Machine-learning estimates for real and hypothetical materials.

With ML-r²SCAN+rVV10, averaged at 300 K, we obtain for TlScF6 in R-3 an average hole effective mass of 6 m_e.
Calculations on C7H4CaN4O3 in P21/c, no. 14 with ML-r²SCAN+rVV10 yield an effective mass of holes of 9 m_e.
Calculations on lithium tetramolybdate (Li2Mo4O13) in P-1, no. 2 with ML-r²SCAN yield an effective mass of holes of 6 m_e.
Calculations on K2USe2F4 in C2/m, no. 12 with ML-r²SCAN yield an effective mass of holes of 3.1 m_e.
Calculations on BiCoO(SbO4) in P-1 with ML-r²SCAN+U yield an effective mass of holes of 10 m_e.
Calculations on (NH4)2CuF4 in P21/c with ML-r²SCAN+rVV10 yield an effective mass of holes of 9 m_e.
Calculations on MgCoCr4O8 in F-43m with ML-r²SCAN+U yield an effective mass of holes of 6 m_e.
Calculations on Sc4Fe3Se5S4 in Cmc21, no. 36 with ML-r²SCAN yield an effective mass of holes of 6 m_e.
Calculations on AcFeTaO6 in Cmc21, no. 36 with ML-r²SCAN+U yield an effective mass of holes of 3 m_e.
Calculations on Mg16SiSn3Ge4 in P4/mmm, no. 123 with ML-r²SCAN yield an effective mass of holes of 0.3 m_e.
With ML-r²SCAN, we obtain for Ta4Zn3HgS14 in P21/c, no. 14 an effective mass of holes of 1.9 m_e.
With ML-r²SCAN, we obtain for Ca2LaO2(SbO4) in P3 an effective mass of holes of 6 m_e.
With ML-r²SCAN+U, we obtain for Li3MnTc(PO4)2F2 in P-1 an effective mass of holes of 15 m_e.
With ML-r²SCAN+rVV10, we obtain for Rb9P3Se8S4 in Aea2, no. 41 an effective mass of holes of 6 m_e.
With ML-r²SCAN+rVV10, we obtain for Na7TlCl8 in P4/mmm, no. 123 an effective mass of holes of 0.7 m_e.
Calculations on Zn3MgTe4 in I-42m with ML-HSE06 with spin-orbit coupling where it matters, averaged at 300 K, over all directions yield an average effective mass of holes with the HSE06 hybrid functional of 0.6 m_e.